Output of a DFT surrogate (not first-principles results).

TlErS₂(0001) on a HfSiO₄(110) substrate by ML-r2SCAN+rVV10 with HSE06 band edges (remark: 4f levels left out) -> valence band lineup (film measured from the substrate) 5.41 eV
hexagonal CdSe(112̄0) on a TiO₂(112) [I4₁/amd] substrate by ML-r2SCAN+rVV10 with HSE06 band edges -> valence band lineup (film measured from the substrate) 2.29 eV
I-42d CuGaS2(110) on P-31m PbSb2O6(11-20) by ML-r2SCAN+rVV10 with HSE06 band edges -> valence band lineup (film measured from the substrate) 1.56 eV
NaHF₂(011̄2) on a Bi₄Ge₃O₁₂(100) substrate by ML-r2SCAN+rVV10 with HSE06 band edges -> valence band lineup (film measured from the substrate) -2.54 eV